Values estimated by a neural network (not first-principles results).

compound & functional & remark & Young's modulus of elasticity [GPa] \\
\hline
a-Se0.49S0.36Ge0.11Ag0.04 & ML-r2SCAN+rVV10 & a learned potential made the glass & 14.1 \\
amorphous silicon hafnium zirconium oxynitride (Si0.61Hf0.21Zr0.18O1.556N0.296) & ML-r2SCAN+rVV10 & a learned potential made the glass & 104 \\